Estimated by a model fitted to DFT

compound	method	remark	ideal work of separation (W_sep) [J m⁻²]
WSi₂(110) (I4/mmm) grown on AgAuF₄(112) (I4/mcm)	ML-predicted r²SCAN+rVV10	this method failed a lab check: work of separation	2.67
Al(111) (Fm3̄m) grown on Pd₂Si(0001) (P6̄2m)	ML-predicted r²SCAN+rVV10	-	2.76